ML-HSE06 gives a-Ga6As40Te18S36 (at.%) (remark: a learned potential made the glass) a predicted electronic band gap ignoring tail states of 1.85 eV. ML-r²SCAN predicts that Hf4CuGaB2 [P-6m2] has a plasma energy of 3.75 eV. ML-r2SCAN+U predicts that NaMg2V5ZnCrO18 [C2/m] has an effective mass of a hole (m*_h) of 10.6 m0. ML-r²SCAN predicts that amorphous SiO2/HfO2 with an oxide layer of 75% Sc and 25% Ce (remark: a learned potential made the glass; this method failed a lab check; the HfO2 is largely crystalline) has a change in threshold voltage of -0.304 V. ML-RPBE gives the (111) surface of CaScTl2 [Fm-3m] an E_ads(N) from RPBE of -1.03 eV. ML-r2SCAN+rVV10 gives C4H11NO3S [P21/c] a shear modulus of 7.4 GPa. ML-HSE06 gives strontium calcium lutetium oxide (SrCaLu2O5) [Pbam] an ε_inf of 3.65. ML-r2SCAN+rVV10 predicts that a-(SnO2)0.764(Ga2O3)0.124(WO3)0.112 (remark: a learned potential made the glass) has a gravimetric density of 6.39 g/cm³. ML-r²SCAN gives Mn2V2RuRhSe8 [P-1] a shear modulus of 38.3 GPa. ML-HSE06 gives a Te-on-Al antisite (Te(Al)) in ordered Al2CTe0.125S0.875 [I-4] (remark: further charges may be stable) a (0/+) CTL above the VBM of 1.35 eV. ML-HSE06 predicts that the (10-11) face of barium radium mercury fluoride (BaRa4HgF12) [P3m1] (from the bulk band edges) has an ionisation energy of 7.58 eV. ML-r2SCANh predicts that ordered Al0.25Ga1.75O3 [P-1] has a total (electronic + ionic) dielectric constant of 10.2. ML-r2SCAN+rVV10 predicts that a SrMg(110) [Pm-3m]/Ru(0001) [P63/mmc] stack (remark: this method failed a lab check) has a work of separation W_sep of 2.66 J m-2. an ML model of a dielectric-dependent hybrid + spin-orbit coupling gives the junction between β-(In0.25Ga0.75)2O3 and β-(Al0.625Ga0.375)2O3 (substrate: β-Al0.25Ga1.75O3(010)) (remark: this method failed a lab check) a conduction band offset (second layer relative to the first layer) of 1.83 eV. ML-r2SCAN+U predicts that MgFe27NiO40 [Pmmn] has an effective mass of a hole (m*_h) of 5.5 m0. ML-r²SCAN predicts that a neutral Si vacancy (V(Si)) in titanium silicide (Ti5Si4) [P63/mcm] (Si-rich) has a ΔE_f of 3.08 eV. ML-r²SCAN gives Ta4Nb4SnBeAs2 [P4/nbm] a shear modulus of 95 GPa. ML-r²SCAN gives strontium palladium antimonide (SrPdSb) [Cm] an electrical resistivity at 300 K of 51 uOhm cm. ML-r2SCAN+rVV10 gives the Ta(110)/NbC(110) interface (remark: this method failed a lab check) a work of separation W_sep of 5.24 J m-2. ML-r²SCAN gives a neutral Ag vacancy (V(Ag)) in AgAsO2 [P63/mmc] (Ag-rich) a ΔE_f of 0.32 eV. ML-r²SCAN predicts that Ge2RuO6 [P-31m] has a plasma energy of 1.18 eV. ML-r²SCAN gives the La-Mg-Ag-In compound La3Mg2Ag3In [Amm2] a formation energy of -0.36 eV atom⁻¹. an ML model of a dielectric-dependent hybrid + spin-orbit coupling predicts that β-Al0.75Ga1.25O3/β-In0.25Ga1.75O3 on β-AlGaO3(001) (remark: this method failed a lab check) has a valence band offset (first layer relative to the second layer) of -0.13 eV. ML-r²SCAN gives Re3Co on amorphous HfO2 (remark: a learned potential made the glass; this method failed a lab check) an effective workfunction Φ_eff of 4.18 eV. an ML model of the study of adsorption in HSE06 (starting from r2SCAN's structures) predicts that a (110)-oriented Be24Ni32Ge7B surface [P4/mmm] has a DFT-HSE06 adsorption energy of atomic hydrogen of -0.78 eV. ML-r2SCAN with HSE06 band edges gives Mg5Ga2 on AlN(10-10) (remark: this method failed a lab check) an n-type SBH of 2.57 eV. an ML model of the study of a defect (r2SCAN+rVV10, against HSE06's band edges) gives interstitial H (H(i)) in ordered Mg0.25Hg0.5Cd0.25Se [I-42m] (remark: further charges may be stable) an E_form (mid-gap Fermi level, growth conditions favoring the defect) of 0.93 eV. ML-r2SCAN+rVV10 gives amorphous Zr75Si25 oxide (remark: a learned potential made the glass) an elastic modulus (E) of 118 GPa. ML-r²SCAN predicts that Sc3Hf2Al3 [Imm2] has an α_V/3 at 300 K of 9.2 ppm/K. ML-r2SCAN on a learned potential's paths predicts that F interstitial migration in francium technetium fluoride (FrTcF6) [R-3m] (ion charge: -1, path: the easiest) has an E_mig of 0.27 eV. ML-r2SCAN+rVV10 with HSE06 band edges predicts that 1L-BiOCl contacted by ZrSiSe (remark: this method failed a lab check) has an n-type SBH of 0.22 eV. ML-r²SCAN predicts that the (111) face of rubidium copper zinc fluoride (Rb3Cu2ZnF9) [Cmcm] has an ionisation energy of 5.30 eV.